orthorhombic ZnCu₄ (Fdd2, no. 43)
functional: ML-DFT-r2SCAN
plasma frequency: 8.1 eV

trigonal Pu₄Y₂C₃I₂Br (P3, no. 143)
functional: ML-DFT-r2SCAN
plasma frequency: 0.7 eV

tetragonal Ga₃Cu₄ZnLa₂ (P4̄m2, no. 115)
functional: ML-DFT-r2SCAN
plasma frequency: 4.3 eV

orthorhombic Ni₄CuGaPrLa₄ (Pmm2, no. 25)
functional: ML-DFT-r2SCAN
plasma frequency: 3.0 eV

monoclinic Bi₃NaS₄ (C2/m, no. 12)
functional: ML-r2SCAN+rVV10
plasma frequency: 4.2 eV

rhombohedral Pd₃AgNi₉Ga₃ (R3̄m, no. 166)
functional: ML-DFT-r2SCAN
plasma frequency: 4.0 eV

monoclinic ZnRh₃B (P2₁/m, no. 11)
functional: ML-DFT-r2SCAN
plasma frequency: 3.2 eV

cubic AgIrCoHf (F4̄3m, no. 216)
functional: ML-DFT-r2SCAN
plasma frequency: 3.3 eV

hexagonal Ir₁₈Co₄Zn₄Mn₃Zr (P6̄2m, no. 189)
functional: ML-DFT-r2SCAN
plasma frequency: 2.6 eV

MgLa8Ir4 (Pnma)
functional: ML-DFT-r2SCAN
plasma frequency: 1.8 eV

BaCa5La4 (P4/mmm)
functional: ML-DFT-r2SCAN
plasma frequency: 1.8 eV

orthorhombic Ni₂Zn₃ (Cmmm, no. 65)
functional: ML-DFT-r2SCAN
plasma frequency: 5.8 eV

hexagonal IrAgGa₂Zn₂Ba₂ (P6₃/mmc, no. 194)
functional: ML-DFT-r2SCAN
plasma frequency: 3.8 eV

CaRh2Si2 (Fddd)
functional: ML-DFT-r2SCAN
plasma frequency: 3.0 eV

trigonal Ca₃SmZn₆SbRu (P31m, no. 157)
functional: ML-DFT-r2SCAN
plasma frequency: 2.5 eV

tetragonal Cu₃RhSc₄ (P4/mmm, no. 123)
functional: ML-DFT-r2SCAN
plasma frequency: 5.0 eV

trigonal Pt₇Cu₆CrSr₂ (P3, no. 143)
functional: ML-DFT-r2SCAN
plasma frequency: 2.5 eV

Hf3Rh5 (Pbam)
functional: ML-DFT-r2SCAN
plasma frequency: 2.9 eV

Pt2InGa3 (Pmc21)
functional: ML-DFT-r2SCAN
plasma frequency: 5.3 eV

tetragonal AuPdFe₂ (P4/mmm, no. 123)
functional: ML-DFT-r2SCAN
plasma frequency: 6.5 eV

tetragonal ordered Ta₂Sn₀.₅Si₀.₅ (P4/mcc, no. 124)
functional: ML-DFT-r2SCAN
plasma frequency: 2.9 eV

LaRhIrP2 (P4/nmm)
functional: ML-DFT-r2SCAN
plasma frequency: 3.3 eV

hexagonal VPt₂Ca (P6₂22, no. 180)
functional: ML-DFT-r2SCAN
plasma frequency: 2.1 eV

orthorhombic Ru₁₀AgTa₇Y₆ (Immm, no. 71)
functional: ML-DFT-r2SCAN
plasma frequency: 2.8 eV

monoclinic Ba₆S₅ (C2/m, no. 12)
functional: ML-r2SCAN+rVV10
plasma frequency: 1.8 eV

cubic PtPd₅GaTi₄ (F4̄3m, no. 216)
functional: ML-DFT-r2SCAN
plasma frequency: 2.7 eV

orthorhombic Rh₃V₁₂Hf (Pmmm, no. 47)
functional: ML-DFT-r2SCAN
plasma frequency: 2.8 eV

monoclinic FTaTe₂ (P2₁/c, no. 14)
functional: ML-r2SCAN+rVV10
plasma frequency: 1.2 eV

hexagonal HoNaGe (P6̄2m, no. 189)
functional: ML-DFT-r2SCAN
plasma frequency: 0.5 eV

monoclinic Ga₁₁Co₄Mn₉ (Cm, no. 8)
functional: ML-DFT-r2SCAN
plasma frequency: 2.3 eV

monoclinic La₆Cl₂N (P2₁/c, no. 14)
functional: ML-DFT-r2SCAN
plasma frequency: 1.6 eV

tetragonal BaMnSc₂O (P4/mmm, no. 123)
functional: ML-DFT-r2SCAN
plasma frequency: 2.5 eV